Please note that all values here are machine-learned estimates of the indicated method's results, not actual calculations or measurements. Some random noise has been added.

The estimated hybrid DFT (HSE06) Eb (positive = bound) for neutral pair from neutral constituents for a Cr_i-W_Be pair in wurtzite BeO (P6_3mc, hexagonal) is 0.8 eV.
This section concerns the Ag-Ti pair (Ag_Ge–Ti_Ge) in α-Ge, whose pairing energy (neutral defects, energy released on pairing) in estimated hybrid DFT (HSE06) is about 0.67 eV.
Within estimated DFT (r2SCAN), the segregation energy per atom (most stable interface position minus a position inside the semiconductor) for an interface between rhodium silicide (FeSi type) and silicon(100) containing the Pd interstitial (remark: an idealized interface) comes to -1.5 eV.
The estimated DFT (r2SCAN) number for the energy of segregation (dopant at the optimal interface site minus dopant in the semiconductor) of N at an interstitial site at the junction of palladium (fcc) and SiGe(100) (remark: an idealized interface) is about -1.2 eV.
In the case of an interface holding 8.1e14 atoms/cm² of H between iridium(111) and baddeleyite-type zirconia(111) (remark: this method failed a lab check: a work of adhesion's change between two substrates), the relaxed separation energy per unit area from estimated r²SCAN+rVV10 is 0.8 J/m².
Turning to indium(101) on yttrium orthoaluminate (100) with 7.9 atoms of Si per square nanometre trapped beneath the film (remark: not checked against measurements), the estimated DFT (r2SCAN) work of separation after relaxation amounts to 0.88 J/m².
Question: For a Nb–P defect pair (NbSi–PN) in β-Si$_{3}$N$_{4}$ (P6$_{3}$/m), what is the E$_{b}$ for neutral pair from neutral constituents (energy cost of separating the pair) in estimated hybrid DFT (HSE06)? Answer: 0.36 eV.
Property: relaxed interfacial work of separation; system: the tungsten(110)/scandium diboride (101̄1) interface with Cr impurities at 7.2e14 cm⁻² (remark: this method has passed no lab check, and failed one on pairs that react); estimated r²SCAN+rVV10 value: 4.1 J/m².
Question: For Fe at an interstitial site located at the germanium(100)/nickel arsenide boundary (remark: an idealized interface), what is the segregation energy per dopant atom in estimated DFT (r2SCAN)? Answer: -2.33 eV.
With the estimated hybrid DFT (HSE06) functional, the binding energy of the complex (neutral pair from neutral constituents, isolated defects minus complex) for the Cr(i)-W(i) associate in zinc-blende SiGe (modeled as an ordered alloy) works out to 0.79 eV.
Question: For the cobalt(0001)/Ti-terminated lead titanate (100) stack with N at 2/3 monolayer coverage between the layers (remark: this method failed a lab check: a work of adhesion's change between two substrates), what is the relaxed separation energy per unit area in estimated r²SCAN+rVV10? Answer: 0.6 J/m².
Within estimated DFT (r2SCAN), the interface segregation energy (referenced to the dopant inside the semiconductor, negative if the best interface site attracts it) for Al on a host lattice site at the junction of Rh₂Sb and silicon(100) (remark: an idealized interface) comes to -1.2 eV.
System: interstitial Au next to interstitial Li in monoclinic HfO2 (P21/c); functional: estimated hybrid DFT (HSE06); E_b (neutral defects, positive if bound): 3.0 eV.
With the estimated hybrid DFT (HSE06) functional, the binding energy for neutral defects (positive if bound) for Pd on Si's site next to Zn on Si's site in diamond cubic Si (Fd-3m) works out to 1.1 eV.
Using estimated DFT (r2SCAN), we find that the interfacial segregation energy (energy at the preferred interface site, taking the semiconductor interior as zero) for Ti₃Cu₄ on SiGe(100) with a single P atom replacing Si at the interface (remark: an idealized interface) is -1.56 eV.
The estimated hybrid DFT (HSE06) functional places the association energy for neutral pair from neutral constituents (> 0 is attractive) for the Cr_Ge–Ca_Ge center in zinc-blende SiGe (#216, alloy with ordered site occupancy) at about 0.9 eV.
Estimated hybrid DFT (HSE06) total cluster binding energy for a vacancy whose nearest neighbours include one As and three Ga in diamond cubic silicon (remark: all defects neutral): 5.32 eV.
Applied to a zirconium interstitial defect next to tungsten at the silicon position in zinc-blende GeSi (ordered alloy structure), estimated hybrid DFT (HSE06) gives the pairing energy (positive = bound) for neutral pair from neutral constituents as 2.5 eV.
